KGaAs2O7 (space group P-1), (101) surface, from the bulk band edges
functional: ML-DFT-r2SCAN
E_vac − E_VBM: 7.5 eV

Nb4N5 on AlN(0001)
functional: ML-r2SCAN with HSE06 band edges
remark: this method failed a lab check
Schottky barrier to the conduction band: 2.9 eV

(001) Zr3CoAu surface (space group C2/m)
functional: ML-DFT-r2SCAN
workfunction: 3.8 eV

Zn7Be8ReS16 (space group P1), Be_{Re}, at the chemical potential limit most favorable to the defect
functional: ML-r2SCAN with HSE06 band edges
remark: further charges may be stable
formation energy with the Fermi level at midgap: 0.4 eV

SrCu2S2 (space group Fddd), interstitial Sr
functional: ML-r2SCAN with HSE06 band edges
remark: further charges may be stable
(+/0) charge transition level above the VBM: 2.0 eV

Fe4Sn3HgGeSb5 (space group Pmn21)
functional: ML-DFT-HSE06
predicted energy gap: 0.0 eV

CsZr10O4N8 (space group P21/m)
functional: ML-DFT-r2SCAN
formation enthalpy: -2.3 eV per atom

1L SnSe in contact with Ca2N
functional: ML-r2SCAN+rVV10 with HSE06 band edges
remark: this method failed a lab check
Schottky barrier to the conduction band: 0.7 eV

SeAl2O6 (space group C2/c), Ge on Al's site
functional: an ML model of the study of a defect (r2SCAN, against HSE06's band edges)
remark: further charges may be stable
formation energy of the defect with the Fermi level at mid-gap, under growth conditions that favour it: 0.8 eV

P-3m1 Ag2F(10-10) on Imma Zn2SnO4(001) [spinel (100)]
functional: ML-r2SCAN+rVV10 with HSE06 band edges
remark: this method failed a lab check
Schottky barrier to the conduction band: 0.8 eV

Nb6C5 on ZnSe(110)
functional: ML-r2SCAN with HSE06 band edges
remark: this method failed a lab check
Schottky barrier to the conduction band: 0.8 eV

CsK2Mn2F7 (space group I4/mmm)
functional: ML-r2SCAN+U and HSE06
optical permittivity ε_opt: 2.2

Ni6Bi2Mo9O28 (space group P63mc)
functional: ML-r2SCAN+U
remark: without LO-TO splitting
maximum zone-center phonon frequency (no LO-TO splitting): 840 cm^-1

β-AlIn0.5Ga0.5O3/β-AlGaO3 on β-Ga2O3(−201)
functional: an ML model of a dielectric-dependent hybrid + SOC
remark: this method failed a lab check
VBM of β-AlIn0.5Ga0.5O3 relative to β-AlGaO3: 0.4 eV

lanthanum orthoantimonate (space group C2/c)
functional: ML-GW (G0W0 from r2SCAN)
predicted energy gap: 5.0 eV

Ba4VO5 (space group I4/m)
functional: ML-r2SCAN+U, with HSE06's ε∞
ε_s: 30